Estimates for ideal, clean interfaces

Compound  Functional  Remark  Result
LuIr₂(100) covered by ZrSi(010)  ML-r2SCAN+rVV10  -  interface separation energy 4.33 J/m2
I41md NbP(101) on P63/mmc Ti2GaN(10-10)  ML-r2SCAN+rVV10  -  interface separation energy 2.28 J/m2
Ta₂C(011̄1)–Zr(0001) interface  ML-r2SCAN+rVV10  this method has passed no lab check, and failed one on pairs that react  work of interfacial separation per unit area 4.16 J/m2
Ga₃PO₇(112̄0) covered by TaS₂(0001)  ML-r2SCAN+rVV10  this method failed a lab check: work of separation  interface separation energy 0.59 J/m2
Cu₂CdGeTe₄(103) covered by TiW(110) [bcc (110)]  ML-r2SCAN+rVV10  this method failed a lab check: work of separation  interface separation energy 2.66 J/m2
Fm-3m Mg2Sn(110) on Fddd InOF(011)  ML-r2SCAN+rVV10  -  interface separation energy 1.7 J/m2
Al₆Ge₅(101̄1) covered by RbAgO(101)  ML-r2SCAN+rVV10  -  interface separation energy 0.81 J/m2
MgWO₄(010) covered by TiSe(101̄0)  ML-r2SCAN+rVV10  this method failed a lab check: work of separation  interface separation energy 0.45 J/m2
cubic GeTe(100) covered by ZrRu(100)  ML-r2SCAN+rVV10  this method failed a lab check: work of separation  interface separation energy 3.33 J/m2
ThO₂(110) covered by Hf₃AlN(010)  ML-r2SCAN+rVV10  this method failed a lab check: work of separation  interface separation energy 1.68 J/m2
cubic PbTiO₃(100) covered by NbGa₃(001)  ML-r2SCAN+rVV10  this method failed a lab check: work of separation  interface separation energy 2.3 J/m2
ZnF₂(110) covered by MgV₂O₆(101̄)  ML-r2SCAN+rVV10  -  interface separation energy 0.67 J/m2
Hf₃Ge₂(100) covered by CuAu₃(100)  ML-r2SCAN+rVV10  -  interface separation energy 3.65 J/m2
GaS(0001) covered by HfGeTe₄(010)  ML-r2SCAN+rVV10  -  interface separation energy 0.15 J/m2
Sc₂Si₂O₇(110) covered by Ir(111)  ML-r2SCAN+rVV10  this method failed a lab check: work of separation  interface separation energy 1.09 J/m2
PrB₆(111) covered by In(101)  ML-r2SCAN+rVV10  -  interface separation energy 1.04 J/m2